Predictions of a model fitted to DFT for materials that may not exist:

Compound	Theory	Remark	n-type Schottky barrier height [eV]
ZnO(0001) contacted by La3S4	ML-r²SCAN with HSE06 band edges	this method failed a lab check	-0.80
SiGe(100) contacted by TiTe	ML-r²SCAN with HSE06 band edges	this method failed a lab check	0.58
4H-SiC(000-1) contacted by Pd2B	ML-r²SCAN with HSE06 band edges	this method failed a lab check	1.09
CoAl on α-Ga2O3(0001)	ML-r²SCAN with HSE06 band edges	this method failed a lab check	-0.03
GaN(000-1) contacted by Nb3Te	ML-r²SCAN with HSE06 band edges	this method failed a lab check	0.80
ZrIr3 on ZnO(0001)	ML-r²SCAN with HSE06 band edges	this method failed a lab check	-0.66
InGaP2(001) contacted by HfIr3	ML-r²SCAN with HSE06 band edges	this method failed a lab check	0.73
TiCo3 on Si(111), with segregated Ga	ML-r²SCAN with HSE06 band edges	this method failed a lab check	0.54
PtSn2 on O-terminated diamond(001)	ML-r²SCAN with HSE06 band edges	this method failed a lab check	3.13
CrSi on Si(001), with segregated S	ML-r²SCAN with HSE06 band edges	this method failed a lab check	0.53
SiGe(110) contacted by HfW2	ML-r²SCAN with HSE06 band edges	this method failed a lab check	0.53
InGaAs2(001) contacted by MgCu2	ML-r²SCAN with HSE06 band edges	this method failed a lab check	-0.22
CdTe(110) contacted by Ag3In	ML-r²SCAN with HSE06 band edges	this method failed a lab check	0.27
GaN(0001) contacted by TiRe	ML-r²SCAN with HSE06 band edges	this method failed a lab check	0.30
AlGaAs2(001) contacted by NbIr3	ML-r²SCAN with HSE06 band edges	this method failed a lab check	0.86
Si(111) contacted by HfPd3	ML-r²SCAN with HSE06 band edges	this method failed a lab check	0.61
6H-SiC(0001) contacted by ZrZn2	ML-r²SCAN with HSE06 band edges	this method failed a lab check	0.75
SiGe(110) contacted by YPt3	ML-r²SCAN with HSE06 band edges	this method failed a lab check	0.78
GaSb(110) contacted by VPd2	ML-r²SCAN with HSE06 band edges	this method failed a lab check	0.40
β-Ga2O3(100) contacted by Ti2In5	ML-r²SCAN with HSE06 band edges	this method failed a lab check	0.32
ZrOs2 on 6H-SiC(000-1)	ML-r²SCAN with HSE06 band edges	this method failed a lab check	1.22
InAlAs2(001) contacted by Zr2Si	ML-r²SCAN with HSE06 band edges	this method failed a lab check	0.51
4H-SiC(000-1) contacted by Hf	ML-r²SCAN with HSE06 band edges	this method failed a lab check	0.74
Si(111) contacted by WGe2	ML-r²SCAN with HSE06 band edges	this method failed a lab check	0.56
TaNi2Ga on AlP(110)	ML-r²SCAN with HSE06 band edges	this method failed a lab check	0.70
c-BN(001) contacted by TiB2	ML-r²SCAN with HSE06 band edges	this method failed a lab check	2.59
diamond(100) contacted by Ti3Sb	ML-r²SCAN with HSE06 band edges	this method failed a lab check	3.70
BeTe(001) contacted by WNi4	ML-r²SCAN with HSE06 band edges	this method failed a lab check	2.17
AlGaN2(0001) contacted by ErS	ML-r²SCAN with HSE06 band edges	this method failed a lab check; 4f levels left out	1.36
AlGaN2(000-1) contacted by FeGe	ML-r²SCAN with HSE06 band edges	this method failed a lab check	1.34
GaN(000-1) contacted by RhBi	ML-r²SCAN with HSE06 band edges	this method failed a lab check	2.10
SiGe(100) contacted by Pd3B	ML-r²SCAN with HSE06 band edges	this method failed a lab check	0.74